Rough figures, taken from calculations and perturbed at random.

Turning to MoTeS/PtTeS bilayer (remark: this method failed a lab check: barrier for holes), the approximate r²SCAN+rVV10 with HSE06 band edges hole barrier from the lower sheet into the upper amounts to about -0.59 eV.
Within approximate HSE06, the transition level above valence band (+2/0) for S on As's site next to interstitial H in zinc-blende GaAs (F-43m) comes to about 0.2 eV.
In this work, the segregation energy (from the interior of Si0.5Ge0.5) for arsenic occupying Ge or Si lattice sites at the interface of Si0.5Ge0.5 on (001)-oriented silicon (1.69×10¹⁴ cm⁻²) (remark: the alloy is an ordered stand-in) at the approximate r2SCAN level is -0.1 eV.
Question: For CdCl2/MoSe2 bilayer, what is the electron barrier from the lower sheet into the upper in approximate r²SCAN+rVV10 with HSE06 band edges? Answer: about -0.05 eV.
Question: For tetragonal ZrO2(101) covered by trigonal SrMg2N2(0001), what is the conduction offset (film less substrate) in approximate r²SCAN+rVV10 with HSE06 band edges? Answer: about -0.8 eV.
Property: electron barrier; system: the cubic YMg(100)/tetragonal CaMoO4(001) interface (remark: this method failed a lab check: a barrier's change between two metals on one substrate); approximate r²SCAN+rVV10 with HSE06 band edges value: 0.04 eV.
The entry for the AlxGa1−xAs (x = 0.375)/AlxGa1−xAs (x = 0.6875) heterojunction, strained to GaAs (001) records the approximate HSE06+SOC hole barrier from the first layer into the second as 0.16 eV.
This section concerns the H_i–H_i center in bixbyite Sc2O3, whose binding energy (positive if they attract) (between neutral defects) in approximate HSE06 is about 3.5 eV.
Property: migration barrier (in all three dimensions); system: sulfur diffusing interstitially in TiO2 (I4_1/amd, #141, anatase, +2 charge state); approximate r2SCAN value: 1.31 eV.
The value we adopt for the approximate r2SCAN migration barrier (in all three dimensions) of zinc diffusing interstitially in GaP (neutral) is 1.30 eV.
